Task: estimate the ML-r²SCAN with HSE06 band edges result for V3Rh/6H-SiC(000-1) (remark: this method failed a lab check).
Answer: electron injection barrier 1.21 eV

Task: estimate the ML-r²SCAN with HSE06 band edges result for HfGa3 on 6H-SiC(0001) (remark: this method failed a lab check).
Answer: electron injection barrier 0.94 eV

Task: estimate the ML-r²SCAN with HSE06 band edges result for Cu2As on N-terminated diamond(001) (remark: this method failed a lab check).
Answer: electron injection barrier 3.28 eV

Task: estimate the ML-r²SCAN with HSE06 band edges result for PdSn/diamond(100) (remark: this method failed a lab check).
Answer: electron injection barrier 4.50 eV

Q: What does ML-r²SCAN with HSE06 band edges give for Lu3Si5/diamond(111) (remark: this method failed a lab check)?
A: The electron injection barrier is 4.24 eV.

Q: What does ML-r²SCAN with HSE06 band edges give for Lu3Si5 on AlP(001) (remark: this method failed a lab check)?
A: The electron injection barrier is 0.29 eV.

Task: estimate the ML-r²SCAN with HSE06 band edges result for PdCu3/InAlAs2(001) (remark: this method failed a lab check).
Answer: electron injection barrier 0.62 eV

Task: estimate the ML-r²SCAN with HSE06 band edges result for CoGa3/Cd2SeTe(001) (remark: this method failed a lab check).
Answer: electron injection barrier -0.04 eV

Q: What does ML-r²SCAN with HSE06 band edges give for VSi2/4H-SiC(0001) (remark: this method failed a lab check)?
A: The electron injection barrier is 1.48 eV.

Task: estimate the ML-r²SCAN with HSE06 band edges result for Zr2Ga/β-Ga2O3(001) (remark: this method failed a lab check).
Answer: electron injection barrier -0.04 eV

Q: What does ML-r²SCAN with HSE06 band edges give for Sc3RuC4/BeTe(001) (remark: this method failed a lab check)?
A: The electron injection barrier is 1.15 eV.

Task: estimate the ML-r²SCAN with HSE06 band edges result for Zr2Rh/GaAs(100) (remark: this method failed a lab check).
Answer: electron injection barrier 0.47 eV

Q: What does ML-r²SCAN with HSE06 band edges give for Sc3In on BP(001) (remark: this method failed a lab check)?
A: The electron injection barrier is 0.71 eV.

Q: What does ML-r²SCAN with HSE06 band edges give for LuSi/AlGaAs2(110) (remark: this method failed a lab check)?
A: The electron injection barrier is 0.76 eV.

Q: What does ML-r²SCAN with HSE06 band edges give for VPd2 on InP(110) (remark: this method failed a lab check)?
A: The electron injection barrier is 0.37 eV.

Task: estimate the ML-r²SCAN with HSE06 band edges result for Hf5Sn3/GaAs(110) (remark: this method failed a lab check).
Answer: electron injection barrier 0.52 eV